In place of calculations or measurements, all entries below give a machine-learned model's estimate of what the named method would yield. Some random noise has been added.

Note on the nearest-neighbour configuration of one H atom in place of a host S atom and the H-on-S substitution in 1L-WS<sub>2</sub> (remark: all defects neutral): defect-pair binding energy with ML-estimated HSE06 hybrid DFT is about 0.3 eV.
For reference, the ML-estimated r2SCAN meta-GGA interfacial segregation energy (energy at the preferred interface site, taking the semiconductor interior as zero) for the O interstitial placed at the Ru-on-Si(110) interface (remark: an idealized interface) is about -0.59 eV.
We consider a layer of Cu(111) on a substrate of V<sub>2</sub>O<sub>5</sub>(001) with N at 13.5 atoms per nm² sandwiched between them (remark: not checked against measurements), for which the ML-estimated r2SCAN meta-GGA relaxed separation energy per unit area is about 0.1 J/m2.
For a dopant-vacancy complex of composition S2V in Ge after capturing the F_i defect (remark: all defects neutral), the interstitial trapping energy expected from ML-estimated HSE06 hybrid DFT is 1.94 eV.
Next is N on the O site neighboring Re on the Al site in theta-Al$_2$O$_3$, where ML-estimated HSE06 hybrid DFT puts the binding energy of the complex (energy released on pairing) for neutral pair from neutral constituents at 2.73 eV.
Q: What is the ML-estimated HSE06 hybrid DFT complex binding energy (neutral defects, > 0 is attractive) for a defect pair of an interstitial Au atom and substitutional Be on the In site (Au$_\text{i}$–Be$_\text{In}$) in CuAu-I ordered In$_{0.5}$Ga$_{0.5}$As (P$\bar{4}$m2, no. 115, an ordered alloy)? A: 1.1 eV.
In ML-estimated HSE06 hybrid DFT, the binding energy (positive if they attract) (between neutral defects) associated with a defect pair of a substitutional Te impurity at the O site and Sc in an interstitial position (Te<sub>O</sub>–Sc<sub>i</sub>) in alpha-quartz SiO<sub>2</sub> is -0.1 eV.
The table lists the ML-estimated r2SCAN+rVV10 impurity-modified work of separation for the W(110)/MgO(001) junction incorporating 0.92 ML of Mg (remark: this method failed a lab check: a work of adhesion's change between two substrates) as 0.9 J/m2.
Property: E_bind for neutral defects (positive = bound); system: a defect pair of a Ta interstitial and a Bi-for-O substitution (Ta_i–Bi_O) in bromellite (beryllium monoxide); ML-estimated HSE06 hybrid DFT value: about 4.0 eV.
The ML-estimated r2SCAN meta-GGA value of the interfacial segregation energy for interstitial B placed at the TaC-on-Si(001) interface (remark: an idealized interface) is -3.53 eV.
The short answer is that the ML-estimated HSE06 hybrid DFT E_bind for neutral pair from neutral constituents (positive if bound) for Bi on O's site next to Re on Si's site in ZrSiO4 (I41/amd) is 2.6 eV.
For reference, the ML-estimated r2SCAN+rVV10 work of separation (relaxed separated slabs minus the joined interface, per unit area, with the impurity on its preferred side) for an overlayer of Al<sub>3</sub>Sc(111) on C54-type TiSi<sub>2</sub>(111) with 0.85 ML of F at the buried interface (remark: this method has passed no lab check, and failed one on pairs that react) is about 0.68 J/m2.
Applied to Na(110)/Sc<sub>2</sub>O<sub>3</sub>(110) with S at 12.5 atoms per nm² between film and substrate (remark: not checked against measurements), ML-estimated r2SCAN meta-GGA gives the film-substrate work of separation (including relaxation, with the impurity remaining on the surface where it is more stable) as 0.11 J/m2.
According to ML-estimated HSE06 hybrid DFT, the binding energy (positive if they attract) (between neutral defects) for W at a substitutional site next to a Mo interstitial (W$_{\mathrm{Ge}}$–Mo$_{\mathrm{i}}$) in diamond-cubic Ge (#227) equals 2.2 eV.
In ML-estimated r2SCAN meta-GGA, the best-site segregation energy associated with PdCu<sub>3</sub> on Si(111) with interstitial Hf at the interface (remark: an idealized interface) is about -2.8 eV.
Note on the complex formed by manganese on a lattice site and oxygen on a lattice site in diamond cubic silicon: binding energy (positive if they attract) (between neutral defects) with ML-estimated HSE06 hybrid DFT is 2.35 eV.
